Learned estimates of DFT results for known or invented materials:

amorphous Zr32.1Lu7.5O30.2N30.2; ML-r²SCAN+rVV10 (remark: a learned potential made the glass); formation energy E_f: -2.66 eV atom⁻¹
amorphous Ge21Se74Te5; ML-r²SCAN+rVV10 (remark: a learned potential made the glass); formation energy E_f: -0.09 eV atom⁻¹
amorphous hafnium scandium zirconium strontium oxide (Hf0.52Sc0.28Zr0.1Sr0.1O1.76); ML-r²SCAN+rVV10 (remark: a learned potential made the glass); formation energy E_f: -3.72 eV atom⁻¹
amorphous Si-H-Ni (36 at.% H and 11 at.% Ni, balance Si, ρ = 2.321 g/cm³); ML-r²SCAN+rVV10 (remark: a learned potential made the glass); formation energy E_f: 0.14 eV atom⁻¹
amorphous Se-Hf-Te (36 at.% Hf and 14 at.% Te, balance Se); ML-r²SCAN+rVV10 (remark: a learned potential made the glass); formation energy E_f: -1.23 eV atom⁻¹
amorphous Si27.3Ti11.2O30.8N30.8; ML-r²SCAN+rVV10 (remark: a learned potential made the glass); formation energy E_f: -2.04 eV atom⁻¹
amorphous Te-Ge-Si (37 at.% Ge and 22 at.% Si, balance Te); ML-r²SCAN+rVV10 (remark: a learned potential made the glass); formation energy E_f: 0.10 eV atom⁻¹
amorphous S-Zr (18 at.% Zr, balance S); ML-r²SCAN+rVV10 (remark: a learned potential made the glass); formation energy E_f: -0.62 eV atom⁻¹
amorphous Sb18Ga7Te69Se6; ML-r²SCAN+rVV10 (remark: a learned potential made the glass); formation energy E_f: -0.03 eV atom⁻¹
amorphous Sn78W12B10 oxide; ML-r²SCAN+rVV10 (remark: a learned potential made the glass); formation energy E_f: -1.83 eV atom⁻¹
amorphous Al-Nb-O (cation ratio Al:Nb = 78:22); ML-r²SCAN+rVV10 (remark: a learned potential made the glass); formation energy E_f: -3.13 eV atom⁻¹
amorphous Si31.9Ca11.2O20.5N36.4; ML-r²SCAN+rVV10 (remark: a learned potential made the glass); formation energy E_f: -1.86 eV atom⁻¹